Estimated by a model fitted to DFT

Within ML-r2SCAN+rVV10, the monoclinic TaAs2 (10-1)/hexagonal Zr5Si3 (10-10) interface is found to have a work of separation per unit area of 3.1 J/m^2.

the fcc Rh (110)/cubic PbSe (110) interface was studied in ML-r2SCAN+rVV10 (remark: this method failed a lab check: work of separation), where its work of separation per unit area equals 2 J/m^2.

Within ML-r2SCAN+rVV10, the hexagonal Pt2Si3 (10-10)/hexagonal Sc5Ge3 (10-10) interface is found to have a work of separation per unit area of 3 J/m^2.

the tetragonal CdSnP2 (110)/zinc-blende BeTe (110) interface was studied in ML-r2SCAN+rVV10, where its work of separation per unit area equals 1.4 J/m^2.

the bcc W (100)/monoclinic ZrTe3 (10-1) interface was studied in ML-r2SCAN+rVV10, where its work of separation per unit area equals 2.9 J/m^2.

the hexagonal LaCu2 (10-11)/tetragonal MoO2 (100) interface was studied in ML-r2SCAN+rVV10, where its work of separation per unit area equals 2 J/m^2.

the bcc Ta (111)/tetragonal Th2N2Te (101) interface was studied in ML-r2SCAN+rVV10 (remark: this method failed a lab check: work of separation), where its work of separation per unit area equals 2 J/m^2.

Within ML-r2SCAN+rVV10, the bcc Nb (110)/tetragonal InGaAs2 (100) [zincblende (110)] interface (remark: this method failed a lab check: work of separation) is found to have a work of separation per unit area of 2.6 J/m^2.

the hexagonal Zr3Al3C5 (0001)/orthorhombic Pd3Te2 (010) interface was studied in ML-r2SCAN+rVV10, where its work of separation per unit area equals 2.7 J/m^2.

the α-BiNbO4 (010)/rhombohedral RbNdS2 (10-14) interface was studied in ML-r2SCAN+rVV10, where its work of separation per unit area equals 0.5 J/m^2.

Within ML-r2SCAN+rVV10, the La (001)/B-terminated MoB2 (0001) interface (remark: this method has passed no lab check, and failed one on pairs that react) is found to have an interface separation energy of 3.8 J/m^2.

the tetragonal MoO2 (101)/monoclinic Sr2B2O5 (101) interface was studied in ML-r2SCAN+rVV10 (remark: this method failed a lab check: work of separation), where its work of separation per unit area equals 1.1 J/m^2.